Estimates, from a fitted model

Columns: ML-estimated modulus of compression [GPa]; ML-estimated shear modulus [GPa]
IrI₃O₉ [P6₃, hexagonal] is 35.3 20
YbTcP₂Pd₂ is 149 62
Sr5ZnO6 [C2/m] is 102 53
Mo₀.₇₃Hf₀.₂₇ is 215 90
ZnLu₂GeO₆ is 167 70
Ba2S is 20.9 10
Ti6Cl2Te11 is 34.1 20
HfCa₂O₅ is 129 70
Mn₇AlO₁₂ is 184 63
Ta₀.₈Zr₁.₂C₀.₉₆₃ is 178 80
S₀.₁O₀.₉ is 6.7 4.7
Ba₀.₉₂K₀.₀₈Fe₂As₂ is 66 37
AlTe is 27.9 15
Ta₂Br₃ is 22.8 13
NdAgS₂ is 66 27
Ni₀.₉Cr₀.₁ [Fm3̄m, cubic] is 194 90